Machine-learning estimates, not calculations

rutile RuO2(110) covered by cubic TiC(100) was studied in surrogate r2SCAN+rVV10, where its W_sep equals 3.1 J/m2.